Estimates for ideal, clean interfaces

| Crystal | Method | Remark | Interfacial work of separation [J/m2] |
|---|---|---|---|
| Pm-3n V3Ge(111) on P-6m2 TaN(11-20) | ML-r2SCAN+rVV10 | - | 4.3 |
| P63/mmc Tc(10-10) on F-43m ZnTe(100) | ML-r2SCAN+rVV10 | this method failed a lab check: work of separation | 1.83 |
| R-3 La4Ti3O12(01-12) covered by Pm-3m ErMg(110) | ML-r2SCAN+rVV10 | this method failed a lab check: work of separation | 1.77 |
| Fm-3m Rh(110) covered by Fm-3m Rh2P(110) | ML-r2SCAN+rVV10 | - | 4.19 |
| P6_3mc CdS(11-20) covered by Pnma BiF3(100) | ML-r2SCAN+rVV10 | - | 0.49 |
| P6_3/mmc Ti3SiC2(0001) covered by R-3m PtCoO2(01-12) | ML-r2SCAN+rVV10 | - | 4.91 |
| Fm-3m Cu(111) covered by I4/m Hf5Te4(110) | ML-r2SCAN+rVV10 | - | 1.68 |
| I4/mmm NbGa3(112) covered by I4/mcm Ta2B(211) | ML-r2SCAN+rVV10 | - | 3.76 |
| Fddd Ag2SO4(011) covered by P2_1/c Pt5Se4(001) | ML-r2SCAN+rVV10 | this method failed a lab check: work of separation | 0.73 |
| Fm-3m Co2FeAl(111) on Cmcm TiSi2(010) | ML-r2SCAN+rVV10 | - | 4.72 |
| P6_3mc BeO(0001)A covered by P6_3/mmc ZrNi3(0001) | ML-r2SCAN+rVV10 | this method failed a lab check: work of separation | 1.88 |
| Fm-3m Na2S(110) covered by P4/mbm V3B2(100) | ML-r2SCAN+rVV10 | this method failed a lab check: work of separation | 1.45 |
| Pa-3 RuTe2(100) covered by Pm-3m Sc3InN(110) | ML-r2SCAN+rVV10 | this method failed a lab check: work of separation | 2.38 |
| P6_3/mmc NiAs(10-11) covered by Cmcm Nb2B3(010) | ML-r2SCAN+rVV10 | - | 4.14 |
| P4/nmm BaHBr(001) covered by P-6m2 MoP(0001) | ML-r2SCAN+rVV10 | this method failed a lab check: work of separation | 0.74 |
| Fm-3m Co2FeAl(111) covered by C2/m TaAs2(20-1) | ML-r2SCAN+rVV10 | - | 3.06 |
| P4/mbm RbAlF4(100) covered by P-6m2 LiPd(0001) | ML-r2SCAN+rVV10 | this method failed a lab check: work of separation | 0.7 |
| P-3m1 SrMg2As2(0001) covered by P4/mmm MnIr(112) | ML-r2SCAN+rVV10 | this method failed a lab check: work of separation | 2.28 |
| Pm-3m BaNbO3(110) on P-62m SrP(10-10) | ML-r2SCAN+rVV10 | this method failed a lab check: work of separation | 1.51 |
| R-3m SnSb2Te4(0001) covered by Ccce AuSn4(001) | ML-r2SCAN+rVV10 | this method failed a lab check: work of separation | 0.41 |
| Pnnm Zr2Se(010) covered by P6_3/mmc Lu(0001) | ML-r2SCAN+rVV10 | - | 2.84 |
| Fm-3m ZrO2(110) covered by R-3 Mo3Te4(01-12) | ML-r2SCAN+rVV10 | this method failed a lab check: work of separation | 0.64 |
| R-3m LiPb(11-20) on Fm-3m LuS(100) | ML-r2SCAN+rVV10 | - | 0.82 |
| P4/mmm MnPd(001) on Pnma PtSi(011) | ML-r2SCAN+rVV10 | - | 3.19 |